Learned estimates of DFT results for possibly hypothetical materials (not calculations)

Calculations on a-SiO2/a-HfO2 (oxide layer: 50% Ta + 50% Tl) with ML-r2SCAN (remark: a learned potential made the glass; this method failed a lab check; the HfO2 is largely crystalline) yield a threshold shift of -0.667 V.

Calculations on a-SiO2/a-HfO2 (oxide layer: 75% Al + 25% P) with ML-r2SCAN (remark: a learned potential made the glass; this method failed a lab check; the HfO2 is largely crystalline) yield a threshold shift of 0.055 V.

With ML-r2SCAN, we obtain for a-SiO2/a-HfO2 (oxide layer: 75% Mo + 25% Rb) (remark: a learned potential made the glass; this method failed a lab check; the HfO2 is largely crystalline) a threshold shift of -0.929 V.

With ML-r2SCAN, we obtain for a-SiO2/a-HfO2 (oxide layer: 75% Th + 25% Sm) (remark: a learned potential made the glass; this method failed a lab check; the HfO2 is largely crystalline) a threshold shift of -0.405 V.

With ML-r2SCAN, we obtain for a-SiO2/a-HfO2 (oxide layer: 50% Ge + 50% Zr) (remark: a learned potential made the glass; this method failed a lab check; the HfO2 is largely crystalline) a threshold shift of -0.083 V.

With ML-r2SCAN, we obtain for a-SiO2/a-HfO2 (oxide layer: 50% Li + 50% Sc) (remark: a learned potential made the glass; this method failed a lab check; the HfO2 is largely crystalline) a threshold shift of -0.590 V.

Calculations on amorphous SiO2/HfO2 with an oxide layer of 50% Mg and 50% Mo with ML-r2SCAN (remark: a learned potential made the glass; this method failed a lab check; the HfO2 is largely crystalline) yield a threshold shift of -0.234 V.

With ML-r2SCAN, we obtain for amorphous SiO2/HfO2 with an oxide layer of 75% Rb and 25% Ta (remark: a learned potential made the glass; this method failed a lab check; the HfO2 is largely crystalline) a threshold shift of -1.589 V.

With ML-r2SCAN, we obtain for a-SiO2/a-HfO2 (oxide layer: 75% Ho + 25% Ti) (remark: a learned potential made the glass; this method failed a lab check; the HfO2 is largely crystalline) a threshold shift of -0.246 V.

Calculations on a-SiO2/a-HfO2 (oxide layer: 50% Ho + 50% Tl) with ML-r2SCAN (remark: a learned potential made the glass; this method failed a lab check; the HfO2 is largely crystalline) yield a threshold shift of -0.776 V.

Calculations on a-SiO2/a-HfO2 (oxide layer: 75% Mo + 25% Nd) with ML-r2SCAN (remark: a learned potential made the glass; this method failed a lab check; the HfO2 is largely crystalline) yield a threshold shift of -0.337 V.

With ML-r2SCAN, we obtain for a-SiO2/a-HfO2 (oxide layer: 50% Gd + 50% Y) (remark: a learned potential made the glass; this method failed a lab check; the HfO2 is largely crystalline) a threshold shift of -0.425 V.

With ML-r2SCAN, we obtain for the amorphous SiO2/HfO2 interface with 3.6×10¹⁴ cations per cm² (50% Ba, 50% Ra) added as an oxide layer (remark: a learned potential made the glass; this method failed a lab check; the HfO2 is largely crystalline) a threshold shift of -1.271 V.

With ML-r2SCAN, we obtain for amorphous SiO2/HfO2 with an oxide layer of 75% Be and 25% Ta (remark: a learned potential made the glass; this method failed a lab check; the HfO2 is largely crystalline) a threshold shift of 0.103 V.

Calculations on a-SiO2/a-HfO2 (oxide layer: 75% Tc + 25% Zr) with ML-r2SCAN (remark: a learned potential made the glass; this method failed a lab check; the HfO2 is largely crystalline) yield a threshold shift of -0.179 V.

With ML-r2SCAN, we obtain for amorphous SiO2/HfO2 with an oxide layer of 75% Tb and 25% Ta (remark: a learned potential made the glass; this method failed a lab check; the HfO2 is largely crystalline) a threshold shift of -0.288 V.